Predictions of a model fitted to DFT for known or invented materials

V<sub>6</sub>IrSb (space group Pm-3) / ML-r²SCAN / free-carrier plasma energy without interband screening: 2.62 eV
In2Ni6IrPd6Ru (space group Cm) / ML-r²SCAN / incompressibility K: 186 GPa